Estimated by a model fitted to DFT

tetragonal MoO2 (001)/orthorhombic Ni2Ge (001) interface | estimated r2SCAN+rVV10 | work of separation 2.25 J/m²
bcc Na (111)/cubic ScPt (111) interface | estimated r2SCAN+rVV10 | work of separation 1.48 J/m²
bcc Nb (110)/rock-salt HoS (100) interface | estimated r2SCAN+rVV10 | work of separation 2.22 J/m²
Al(111) on HfO2(111) (baddeleyite structure) | estimated r2SCAN+rVV10 (remark: this method failed a lab check: a work of adhesion's change between two substrates) | work of separation 1.15 J/m²
I4/m Nb5Te4(110) on Pmmn Cu3Sn(100) | estimated r2SCAN+rVV10 | work of separation 1.09 J/m²
hexagonal CdSe (11-20)/rhombohedral NaHoS2 (0001) interface | estimated r2SCAN+rVV10 | work of separation 0.37 J/m²
CoAl(110) on RuO2(110) (rutile structure) | estimated r2SCAN+rVV10 (remark: this method has passed no lab check, and failed one on pairs that react) | work of separation 3.07 J/m²
Fm-3m SnF3(110) on R-3m RbTbSe2(10-14) | estimated r2SCAN+rVV10 | work of separation 0.58 J/m²